formula; symmetry; functional; universal anisotropy
BiAu4Mg5; P4/mmm; ML-r²SCAN; 3